Pt4In3Sb in Pmm2 | ML-r2SCAN meta-GGA | R at λ = 633 nm 60.7 %
KCuGeCl6 in R3 | ML-HSE06 hybrid DFT | predicted smallest direct band-gap energy E_g,dir 2.32 eV
KRbAc4Cu4Se9 in Cm | ML-r2SCAN meta-GGA | c_V(298 K) 0.236 J g⁻¹ K⁻¹
Mo3Fe20C6 in Fm-3m | ML-r2SCAN meta-GGA | solar absorptivity of the opaque material 40.2 %